# A fitted model's guesses for materials that may not exist (not simulated directly)

ML-r2SCAN gives trigonal TaNbNi6S8 (space group P3m1) a vibrational free energy at 1000 K of -330 meV/atom. ML-r2SCAN+rVV10 predicts that CaTe(100) (Fm-3m) covered by Ni(110) (Fm-3m) has a minimum interfacial distance of 2.61 Å.